Properties predicted by machine learning for real and hypothetical materials (not first-principles results):

Calculations on Cs2LiInBr6 (Fm-3m, cubic) with ML-r2SCAN and r2SCAN+rVV10 yield an electronic permittivity of 3.43.

Calculations on tetragonal AlGaAs2 (001) [zincblende (100)] contacted by cubic lanthanum monosulfide (100) with ML-r2SCAN+rVV10 with HSE06 band edges (remark: this method failed a lab check) yield an electron barrier of 0.77 eV.